# Output of a DFT surrogate

Calculations on Cd4Ba16Se15S5 (No. 166) with ML-r2SCAN yield a shear modulus of 21.5 GPa.